According to ML-r2SCAN+rVV10, non-crystalline Al₂O₃–HfO₂–Y₂O₃ (38.8 mol% Al₂O₃, 45 mol% HfO₂, 16.3 mol% Y₂O₃) (remark: a learned potential made the glass) has a formation energy of -3.53 eV atom⁻¹. At the ML-r2SCAN+rVV10 level, non-crystalline Ti₅₃N₂₄H₁₆C₇ (ρ = 2.020 g/cm³) (remark: a learned potential made the glass) shows a formation energy of -1.02 eV atom⁻¹. At the ML-r2SCAN+rVV10 level, non-crystalline Ta₂O₅–Nb₂O₅–TiO₂–ZrO₂ (34.7 mol% Ta₂O₅, 30.6 mol% Nb₂O₅, 26.4 mol% TiO₂, 8.3 mol% ZrO₂) (remark: a learned potential made the glass) shows a formation energy of -3.02 eV atom⁻¹. At the ML-r2SCAN+rVV10 level, non-crystalline Te₅₄S₃₆Ag₆As₄ (remark: a learned potential made the glass) shows a formation energy of 0.11 eV atom⁻¹. At the ML-r2SCAN+rVV10 level, non-crystalline Nb₂O₅–WO₃–Lu₂O₃ (38.8 mol% Nb₂O₅, 50.7 mol% WO₃, 10.4 mol% Lu₂O₃) (remark: a learned potential made the glass) shows a formation energy of -2.69 eV atom⁻¹. At the ML-r2SCAN+rVV10 level, amorphous B66Mg23P11 oxide (remark: a learned potential made the glass) shows a formation energy of -2.61 eV atom⁻¹. At the ML-DFT (r2SCAN) level, non-crystalline N₂₅P₇₅ (remark: a learned potential made the glass) shows a formation energy of -0.18 eV atom⁻¹. According to ML-r2SCAN+rVV10, amorphous Ti87Nb13 oxide (remark: a learned potential made the glass) has a formation energy of -3.22 eV atom⁻¹. According to ML-r2SCAN+rVV10, amorphous Al70Si30 oxynitride with 37% N (remark: a learned potential made the glass) has a formation energy of -2.39 eV atom⁻¹. At the ML-r2SCAN+rVV10 level, non-crystalline Se₄₈Te₃₅In₁₇ (remark: a learned potential made the glass) shows a formation energy of -0.19 eV atom⁻¹. According to ML-r2SCAN+rVV10, non-crystalline Nb₆₆H₂₇Si₇ (ρ = 2.470 g/cm³) (remark: a learned potential made the glass) has a formation energy of 0.01 eV atom⁻¹. At the ML-r2SCAN+rVV10 level, non-crystalline Te₃₄Se₂₄Ge₂₁As₂₁ (remark: a learned potential made the glass) shows a formation energy of 0.00 eV atom⁻¹. According to ML-r2SCAN+rVV10, amorphous Si52B25Zr18Ta5 oxide (remark: a learned potential made the glass) has a formation energy of -2.97 eV atom⁻¹. According to ML-DFT (r2SCAN), amorphous Mn65Ta17B18 (remark: a learned potential made the glass) has a formation energy of 0.08 eV atom⁻¹. At the ML-DFT (r2SCAN) level, non-crystalline Co₇₂H₂₂Mg₆ (remark: a learned potential made the glass) shows a formation energy of 0.06 eV atom⁻¹. According to ML-r2SCAN+rVV10, non-crystalline H₆₄B₁₄N₁₁W₁₁ (ρ = 2.329 g/cm³) (remark: a learned potential made the glass) has a formation energy of -0.09 eV atom⁻¹.